Estimates from a network trained on simulations for known or invented materials:

compound  space group  case  functional  remark  transition level above valence band (0/-1) [eV]
YGeSe  R-3m  As on Se's site  ML-hybrid DFT (HSE06)  further charges may be stable  0.0
BaHfSi2O7  C2  Hf vacancy  ML-r2SCAN with HSE06 band edges  further charges may be stable  1.7
Ac3Tb2Ag3O9  R-3m  N atom occupying an O lattice site  ML-r2SCAN+rVV10 with HSE06 band edges  further charges may be stable; 4f levels left out  1.7
Ag2AlBS4  I-4  S on the Al site  ML-hybrid DFT (HSE06)  further charges may be stable  1.0
Y3ScO6  Ia-3  Zr atom occupying a Sc lattice site  ML-r2SCAN with HSE06 band edges  further charges may be stable  4.9
Ga4GeSb2Te  I-42m  Fe atom occupying a Ge lattice site  ML-hybrid DFT (HSE06)  further charges may be stable  0.0
RbLiSO4  P21/c  Ba on Rb's site  ML-r2SCAN with HSE06 band edges  further charges may be stable  6.3
TaOI2  C2/m  N atom occupying an O lattice site  ML-DD-RSH-CAM  further charges may be stable  0.9
In3AlSb4  P-43m  C on Sb's site  ML-r2SCAN+rVV10 with HSE06 band edges  further charges may be stable  0.0
ThNBr  P4/nmm  Te on Br's site  ML-hybrid DFT (HSE06)  further charges may be stable  1.0
HfO2  P21/c  N atom occupying an O lattice site  ML-hybrid DFT (HSE06)  further charges may be stable  2.1
Cu2MgSiTeSe3  Cm  Li on Mg's site  ML-hybrid DFT (HSE06)  further charges may be stable  0.1
SrPdTeO6  P312  Pd-site vacancy  ML-r2SCAN with HSE06 band edges  further charges may be stable  1.9
Ba2ZnBiP  P21/m  Ba-site vacancy  ML-hybrid DFT (HSE06)  further charges may be stable  0.0
KTiTe2PbS  P21  K vacancy  ML-hybrid DFT (HSE06)  further charges may be stable  0.1
pyrochlore Tm2Ti2O7  -  Sm atom occupying a Tm lattice site  ML-DD-RSH-CAM  further charges may be stable; 4f levels left out  4.7
ordered ZnSe0.5S0.5  P-4m2  N atom occupying a Se lattice site  ML-r2SCAN with HSE06 band edges  further charges may be stable  0.1
SrSnS3  Pnma  Sb on Sn's site  ML-hybrid DFT (HSE06)  further charges may be stable  1.2
BaS8  C2  Sn atom occupying a Ba lattice site  ML-r2SCAN+rVV10 with HSE06 band edges  further charges may be stable  1.9
ZnBe3Te4  P-43m  Li atom occupying a Zn lattice site  ML-hybrid DFT (HSE06)  further charges may be stable  0.1
Sr2ZnAs2  Cmc21  O atom occupying an As lattice site  ML-r2SCAN with HSE06 band edges  further charges may be stable  1.0
P2Te2O9  Cc  N atom occupying an O lattice site  ML-hybrid DFT (HSE06)  further charges may be stable  1.7
Al8In16AsP23  P2/m  C atom occupying a P lattice site  ML-r2SCAN+rVV10 with HSE06 band edges  further charges may be stable  0.0
BeAs2  C2/c  Ge atom occupying an As lattice site  ML-DD-RSH-CAM  further charges may be stable  0.0
CdP2  Pna21  Ru on P's site  ML-DD-RSH-CAM  further charges may be stable  1.2
Na2SrPuF8  I-4m2  native F interstitial  ML-hybrid DFT (HSE06)  further charges may be stable  1.6
Cd2GeSiAs4  I-4  Li on Cd's site  ML-hybrid DFT (HSE06)  further charges may be stable  0.0
DyPS4  I41/acd  As atom occupying a S lattice site  ML-r2SCAN with HSE06 band edges  further charges may be stable; 4f levels left out  1.7
Ba2NiN2  I4/mmm  Co on Ni's site  ML-r2SCAN with HSE06 band edges  further charges may be stable  1.4
ordered Ge0.25Si0.75O2  P3221  Al atom occupying a Ge lattice site  ML-r2SCAN with HSE06 band edges  further charges may be stable  2.4
Ba3Se4  C2/m  Se-site vacancy  ML-DD-RSH-CAM  further charges may be stable  2.2
ordered Sc0.25Al0.75N  Cm  Mg atom occupying a Sc lattice site  ML-hybrid DFT (HSE06)  further charges may be stable  0.9